Surrogate-model predictions

crystal; space group; system; method; result
zinc-blende AlAs; -; +1 state of interstitial N atoms; ML-estimated r2SCAN; activation energy for migration 1.47 eV
SnO2; P42/mnm; K migration by the interstitial mechanism, rutile, charge +1; surrogate HSE06; energy barrier for diffusion (excluding formation) 0.34 eV
bcc Nb; -; La on the Nb site paired with a Nb vacancy; surrogate r2SCAN; energy barrier for diffusion (excluding formation) 1.31 eV
zinc-blende GaP; -; O_P + V_P complex in charge state 0; ML-r2SCAN; migration barrier 2.61 eV